Estimated by a model fitted to DFT

CdTe(110) on a cubic ZnS(110) substrate by ML-predicted r2SCAN+rVV10 → W_sep 0.26 J/m^2
cubic TaN(100) on a Zr3O(11-23) substrate by ML-predicted r2SCAN+rVV10 → W_sep 3.35 J/m^2
Sm(0001) on a TmIn3(110) substrate by ML-predicted r2SCAN+rVV10 → W_sep 2.27 J/m^2
YB4(100) on a RuAl(111) substrate by ML-predicted r2SCAN+rVV10 → W_sep 4.5 J/m^2
Hf2Si(101) on a NbIr(110) substrate by ML-predicted r2SCAN+rVV10 → W_sep 4.4 J/m^2
ScTaO4(010) on a SrSb2O6(11-20) substrate by ML-predicted r2SCAN+rVV10 → W_sep 1.95 J/m^2
Y4C5(110) on a Rh(110) substrate by ML-predicted r2SCAN+rVV10 → W_sep 3.48 J/m^2
C2/m As2Te3(001) on Pmn21 Cu2ZnSiS4(010) by ML-predicted r2SCAN+rVV10 → W_sep 0.33 J/m^2
Fm-3m TaN(100) on P63/mmc Ti3SiC2(10-12) by ML-predicted r2SCAN+rVV10 → W_sep 3.26 J/m^2
CuS2(100) on a Sb2S3(100) substrate by ML-predicted r2SCAN+rVV10 (remark: this method failed a lab check: work of separation) → W_sep 0.23 J/m^2
RhTe(10-11) on a Bi2O2Te(101) substrate by ML-predicted r2SCAN+rVV10 (remark: this method failed a lab check: work of separation) → W_sep 1.42 J/m^2
HfGe2(010) on a BaTiF6(01-12) substrate by ML-predicted r2SCAN+rVV10 (remark: this method failed a lab check: work of separation) → W_sep 0.81 J/m^2
LaZn5(10-10) on a MoP(10-10) substrate by ML-predicted r2SCAN+rVV10 → W_sep 2.74 J/m^2
NdS2(100) on a BiInO3(100) substrate by ML-predicted r2SCAN+rVV10 → W_sep 1.23 J/m^2
Hf3AlN(001) on a hexagonal La(0001) substrate by ML-predicted r2SCAN+rVV10 → W_sep 2.36 J/m^2
SmRh(111) on a TiB2(10-11) substrate by ML-predicted r2SCAN+rVV10 → W_sep 3.39 J/m^2